Rough figures, taken from calculations and perturbed at random

When an As_Si-Hf_Si pair in α-quartz silicon dioxide is calculated with approximate HSE06, the pairing energy for As_Si⁺¹ + Hf_Si⁰ -> (As_Si-Hf_Si)⁺¹ (positive = bound) is -0.02 eV.

When a F_C-P_C pair in 4H-silicon carbide is calculated with approximate HSE06, the pairing energy for neutral pair from neutral constituents (positive = bound) is 2.03 eV.

We ran approximate HSE06 on S on N's site next to a vacancy of N in wurtzite GaN in P63mc and found that its pairing energy for S_N⁺¹ + V_N⁺¹ -> (S_N-V_N)⁺² (positive = bound) is -0.34 eV.

We ran approximate HSE06 on a F_O-V_O pair in zircon (ZrSiO4) (remark: the host may rearrange around F_O(-1)) and found that its pairing energy for F_O⁻¹ + V_O⁻¹ -> (F_O-V_O)⁻² (positive = bound) is 0.02 eV.

When a Cl_Te-In_Cd pair in zinc-blende cadmium telluride in F-43m, No. 216 is calculated with approximate HSE06, the pairing energy for neutral pair from neutral constituents (positive = bound) is 0.98 eV.

We ran approximate HSE06 on a C_N-C_Si pair in β-silicon nitride and found that its pairing energy for neutral pair from neutral constituents (positive = bound) is 1.03 eV.

We ran approximate HSE06 on a Ca_Al-Si_Al pair in w-aluminum nitride and found that its pairing energy for Ca_Al⁺¹ + Si_Al⁺¹ -> (Ca_Al-Si_Al)⁺² (positive = bound) is 0.01 eV.

We ran approximate HSE06 on a C_O-Sr_Hf pair in hafnia (HfO2) in Pca21, No. 29 and found that its pairing energy for C_O⁺³ + Sr_Hf⁻² -> (C_O-Sr_Hf)⁺¹ (positive = bound) is 1.94 eV.

When a C_N-V_B pair in hexagonal boron nitride is calculated with approximate HSE06 (remark: C_N–v_B can rearrange into a lower defect; v_B can rearrange into a lower defect), the pairing energy for C_N⁰ + V_B⁻¹ -> (C_N-V_B)⁻¹ (positive = bound) is 1.25 eV.

We ran approximate HSE06 on an Al_Hf-Ga_Hf pair in HZO (HfZrO4) in Pc, No. 7 (alloy with ordered site occupancy) and found that its pairing energy for Fermi level in the middle of the gap (positive = bound) is 0.67 eV.

We ran approximate HSE06 on Li on Ga's site next to Zn on Ga's site in beta-Ga2O3 in C2/m and found that its pairing energy for neutral pair from neutral constituents (positive = bound) is 0.94 eV.

When N on O's site next to Si on Zr's site in monoclinic ZrO2 in P21/c is calculated with approximate HSE06 (remark: the host may rearrange around N_O–Si_Zr(+7); N_O–Si_Zr(+7) may not be converged), the pairing energy for Fermi level at the host's own trapped hole's level (positive = bound) is 1.94 eV.

When Si on Al's site next to interstitial O in alpha-Al2O3 in R-3c is calculated with approximate HSE06 (remark: the host may rearrange around O_i(+2)), the pairing energy for Fermi level at the valence band maximum (positive = bound) is -0.1 eV.

We ran approximate HSE06 on a Si_Sc-V_Sc pair in cubic scandia (remark: the host may rearrange around Si_Sc–v_Sc(+1)) and found that its pairing energy for Si_Sc⁺¹ + V_Sc⁰ -> (Si_Sc-V_Sc)⁺¹ (positive = bound) is 0.83 eV.

We ran approximate HSE06 on a C_Si-Zn_Si pair in c-silicon and found that its pairing energy for Fermi level in the middle of the gap (positive = bound) is 0.25 eV.

When Be on C's site next to Mg on C's site in C in Fd-3m is calculated with approximate HSE06, the pairing energy for Be_C⁻¹ + Mg_C⁺¹ -> (Be_C-Mg_C)⁰ (positive = bound) is 6.11 eV.

When an Y_La-Y_La pair in A-lanthana is calculated with approximate HSE06, the pairing energy for Fermi level at the host's own trapped hole's level (positive = bound) is 0.1 eV.

When a Ge_Y-O_i pair in bixbyite yttria is calculated with approximate HSE06 (remark: Ge_Y–O_i(-1) is lower with its parts further apart), the pairing energy for Ge_Y⁺¹ + O_i⁻² -> (Ge_Y-O_i)⁻¹ (positive = bound) is 0.05 eV.

We ran approximate HSE06 on Sc on Mg's site next to interstitial H in MgO in Fm-3m and found that its pairing energy for Fermi level at the conduction band minimum (positive = bound) is 0.91 eV.

We ran approximate HSE06 on a F_O-V_Si pair in sinoite (disilicon dinitride oxide) (remark: the host may rearrange around F_O–v_Si(+1); v_Si can rearrange into a lower defect) and found that its pairing energy for F_O⁺¹ + V_Si⁰ -> (F_O-V_Si)⁺¹ (positive = bound) is 3.4 eV.